# Neural-network predictions for possibly hypothetical materials (not calculations)

When a (11$\bar{2}$0)-oriented rhombohedral Y$_2$Rb$_3$Cl$_9$ surface (R$\bar{3}$c) is calculated with ML-r²SCAN+rVV10, the surface energy σ is 0.21 J m⁻².

When a (110)-oriented monoclinic Nb$_5$Hf$_3$S$_4$ surface (C2/m) is calculated with ML-DFT-r2SCAN, the E$_{vac}$ − E$_F$ is 3.55 eV.

When Sc8CSe4S3 (R-3m) is calculated with ML-DFT-r2SCAN, the bulk modulus B is 97 GPa.

We ran an ML model of a dielectric-dependent hybrid + spin-orbit coupling on the junction between K$_x$Na$_{1-x}$TaO$_3$ (x = 0.5) and SrZr$_x$Hf$_{1-x}$O$_3$ (x = 0.75), pseudomorphic on Ba$_{0.5}$Ca$_{0.5}$TiO$_3$(001) (remark: this method failed a lab check) and found that its conduction band step from K$_{0.5}$Na$_{0.5}$TaO$_3$ to SrZr$_{0.75}$Hf$_{0.25}$O$_3$ is 1.85 eV.

When Li(110) bonded to InTaO$_4$($\bar{1}$11) is calculated with ML-r²SCAN+rVV10 with HSE06 band edges, the barrier height Φ$_{Bn}$ is 0.99 eV.

We ran ML-r²SCAN+rVV10 with HSE06 band edges on an YCu$_5$(0001) contact to B$_4$C(010) (remark: this method failed a lab check) and found that its barrier height Φ$_{Bn}$ is 2.31 eV.

We ran ML-r²SCAN+rVV10 on tetragonal Ga$_4$Ge$_2$PtS$_4$ (P4/nmm) and found that its average LTC at room temperature excluding isotope scattering, from r2SCAN Boltzmann transport calculations is 8.8 W/m-K.

We ran ML-DFT-r2SCAN on a solid solution of ruthenium in aluminum at a temperature of 700 K and found that its grain boundary segregation free energy is -0.48 eV.

We ran ML-r²SCAN with HSE06 band edges on a substitutional Na impurity at the K site (NaK) in monoclinic BiLiKCsO$_3$ (P2$_1$/m) (remark: further charges may be stable) and found that its trap level E$_t$ − E$_v$ (0/−1) is 3.99 eV.

We ran ML-HSE06 + spin-orbit coupling on the junction between In$_x$Ga$_{1-x}$As (x = 0.125) and GaAs$_{1-x}$P$_x$ (x = 0.8125), pseudomorphic on InP(001) (remark: this method failed a lab check) and found that its valence band step from GaAs$_{0.1875}$P$_{0.8125}$ to In$_{0.125}$Ga$_{0.875}$As is 0.12 eV.

When a Nb$_4$AlC$_3$(0001) contact to cubic ZrO$_2$(111) is calculated with ML-r²SCAN+rVV10 with HSE06 band edges (remark: this method failed a lab check), the barrier height Φ$_{Bn}$ is 0.98 eV.

We ran an ML model of a dielectric-dependent hybrid + spin-orbit coupling on the junction between LaGa$_x$Lu$_{1-x}$O$_3$ (x = 0.5) and Sr$_x$Pb$_{1-x}$ZrO$_3$ (x = 0.5), pseudomorphic on PbSnO$_3$(001) (remark: this method failed a lab check) and found that its conduction band step from LaGa$_{0.5}$Lu$_{0.5}$O$_3$ to Sr$_{0.5}$Pb$_{0.5}$ZrO$_3$ is -1.67 eV.

When rhombohedral Ba$_2$Sn$_2$Hg (R$\bar{3}$m) is calculated with ML-r²SCAN+rVV10, the bulk modulus B is 32.6 GPa.

We ran ML-DFT-r2SCAN on non-crystalline Si$_{0.63}$B$_{0.37}$O$_{1.531}$N$_{0.189}$ (remark: a learned potential made the glass) and found that its static dielectric constant is 3.93.

When a (100)-oriented monoclinic Cr$_3$Si$_5$As surface (C2) is calculated with ML-r²SCAN+rVV10, the surface energy σ is 1.97 J m⁻².

We ran ML-DFT-HSE06 on a (10$\bar{1}$0)-oriented hexagonal PbNi$_2$O$_4$ surface (P6$_3$mc) (from the bulk band edges) and found that its ionization potential is 6.39 eV.

When GaN covered by amorphous ZrO$_{1.22}$Ta$_{0.52}$ is calculated with ML-r²SCAN with hybrid band edges (remark: a learned potential made the glass; this method failed a lab check), the conduction-edge offset (Zr$_1$O$_{1.22}$Ta$_{0.52}$ minus GaN) is 0.74 eV.

When triclinic LaCsSe$_3$ (P$\bar{1}$) (at a temperature of 300 K) is calculated with ML-r²SCAN+rVV10, the lattice contribution to thermal conductivity in the isotopically pure limit is 0.66 W/m-K.

We ran ML-DFT-HSE06 on ZnIr2Te5 (Imm2) and found that its predicted VBM–CBM gap is 0.14 eV.

We ran ML-DFT-r2SCAN on NbPd2Ga3 (P4/mmm) and found that its plasma energy ħω_p is 4.98 eV.

We ran ML-r²SCAN+rVV10 on non-crystalline 30.3HfO$_2$–29.2SnO$_2$–28.1ZnO–12.4In$_2$O$_3$ (mol%) (remark: a learned potential made the glass) and found that its density is 7.33 g/cm3.

When Na2LiMg2AlS5 (P1) is calculated with ML-DFT-r2SCAN, the average LTC at room temperature excluding isotope scattering, from r2SCAN Boltzmann transport calculations is 2.24 W/m-K.

When tetragonal InAgSe$_2$ (I$\bar{4}$2d) is calculated with ML-r²SCANh, the static relative permittivity is 10.6.

When non-crystalline Mg$_{0.67}$Sn$_{0.33}$O$_{0.679}$N$_{0.434}$ is calculated with ML-DFT-r2SCAN (remark: a learned potential made the glass), the energy of formation is -1.76 eV/atom.